Rough figures, taken from calculations and perturbed at random

{"formula": "HZO (HfZrO₄)", "sg": "#7", "case": "nearest-neighbor Ti_Hf–La_Zr pair, an ordered alloy", "xc": "approximate DFT-HSE06", "ε(−1/−2) − Ev [eV]": 3.46}
{"formula": "monoclinic hafnium oxide", "case": "nearest-neighbor La_Hf–C_O pair", "xc": "approximate DFT-HSE06", "ε(+2/0) − Ev [eV]": 3.35}
{"formula": "m-zirconia", "case": "nearest-neighbor Hf_Zr–C_O pair", "xc": "approximate DFT-HSE06", "ε(+3/+1) − Ev [eV]": 2.9}
{"formula": "zinc-blende GaAs", "sg": "F-43m", "case": "As on Ga's site next to a vacancy of Ga", "xc": "approximate DFT-HSE06", "remark": "As_Ga–v_Ga can rearrange into a lower defect", "ε(0/−1) − Ev [eV]": 0.02}
{"formula": "α-calcium fluoride", "case": "nearest-neighbor Fᵢ–V_Ca pair", "xc": "approximate DFT-HSE06", "ε(0/−1) − Ev [eV]": 0.89}
{"formula": "4H-silicon carbide", "case": "nearest-neighbor Ti_Si–Si_C pair", "xc": "approximate DFT-HSE06", "ε(+3/+1) − Ev [eV]": 0.23}
{"formula": "silicon-I", "case": "nearest-neighbor Hᵢ–Cᵢ pair", "xc": "approximate DFT-HSE06", "ε(+1/0) − Ev [eV]": -0.1}
{"formula": "beta-silicon nitride", "case": "nearest-neighbor Hf_Si–C_Si pair", "xc": "approximate DFT-HSE06", "remark": "some electrons of C_Si–Hf_Si(-4) may be the host's own; C_Si–Hf_Si(-4) may not be converged", "ε(−3/−4) − Ev [eV]": 6.11}
{"formula": "wurtzite gallium nitride", "case": "nearest-neighbor Liᵢ–Li_Ga pair", "xc": "approximate DFT-HSE06", "ε(+1/0) − Ev [eV]": 0.24}
{"formula": "hafnium silicate (HfSiO₄)", "sg": "#141", "case": "nearest-neighbor Hᵢ–Ti_Hf pair", "xc": "approximate DFT-HSE06", "ε(+1/0) − Ev [eV]": 3.45}
{"formula": "C", "sg": "Fd-3m", "case": "Al on C's site next to Si on C's site", "xc": "approximate DFT-HSE06", "ε(0/−1) − Ev [eV]": 3.4}
{"formula": "zinc-blende cadmium telluride", "case": "nearest-neighbor V_Te–V_Te pair", "xc": "approximate DFT-HSE06", "ε(+4/+2) − Ev [eV]": 0.12}
{"formula": "2H-MoS2", "sg": "P63/mmc", "case": "P on S's site next to a vacancy of S", "xc": "approximate DFT-HSE06", "remark": "P_S–v_S(-2) has its parts in two layers", "ε(−1/−2) − Ev [eV]": 0.66}
{"formula": "monoclinic gallium oxide", "case": "nearest-neighbor Ti_Ga–Sn_Ga pair", "xc": "approximate DFT-HSE06", "ε(+2/+1) − Ev [eV]": 3.14}
{"formula": "zinc-blende gallium phosphide", "sg": "#216", "case": "nearest-neighbor Te_P–N_P pair", "xc": "approximate DFT-HSE06", "remark": "the host may rearrange around N_P–Te_P(-1)", "ε(+1/−1) − Ev [eV]": 2.06}
{"formula": "alpha-Al2O3", "sg": "R-3c", "case": "La on Al's site next to interstitial H", "xc": "approximate DFT-HSE06", "ε(+1/−1) − Ev [eV]": 5.76}
{"formula": "cubic Sc2O3", "sg": "Ia-3", "case": "O vacancy", "xc": "approximate DFT-HSE06", "remark": "at or just beyond a band edge in HSE06", "ε(−1/−2) − Ev [eV]": 6.14}
{"formula": "rutile germanium dioxide", "case": "V_Ge defect", "xc": "approximate DFT-HSE06", "remark": "the host may rearrange around v_Ge(-1); v_Ge can rearrange into a lower defect", "ε(−1/−2) − Ev [eV]": 1.5}
{"formula": "cubic yttrium oxide", "sg": "#206", "case": "nearest-neighbor Hᵢ–N_O pair", "xc": "approximate DFT-HSE06", "ε(+3/0) − Ev [eV]": 1.85}
{"formula": "diamond-cubic germanium", "case": "nearest-neighbor S_Ge–Bi_Ge pair", "xc": "approximate DFT-HSE06", "ε(+1/−1) − Ev [eV]": 0.9}
{"formula": "quartz (silica)", "sg": "#154", "case": "nearest-neighbor Sn_Si–Mg_Si pair", "xc": "approximate DFT-HSE06", "remark": "the host may rearrange around Mg_Si–Sn_Si(0)", "ε(0/−1) − Ev [eV]": 2.99}
{"formula": "rhombohedral LaAlO3", "sg": "R-3c", "case": "Ca on La's site next to Ca on La's site", "xc": "approximate DFT-HSE06", "ε(+1/0) − Ev [eV]": -0.04}
{"formula": "hexagonal lanthanum oxide", "case": "nearest-neighbor V_La–Al_La pair", "xc": "approximate DFT-HSE06", "remark": "the host may rearrange around Al_La–v_La(-1); Al_La–v_La can rearrange into a lower defect", "ε(−1/−3) − Ev [eV]": 1.44}
{"formula": "wurtzite aluminum nitride", "sg": "#186", "case": "nearest-neighbor V_Al–Mg_Al pair", "xc": "approximate DFT-HSE06", "remark": "Mg_Al–v_Al(-4) may not be converged; Mg_Al–v_Al can rearrange into a lower defect", "ε(−3/−4) − Ev [eV]": 3.84}